* Y8AgMn3Te4 (space group R-3m): ML-r2SCAN+rVV10 formation energy -0.77 eV/atom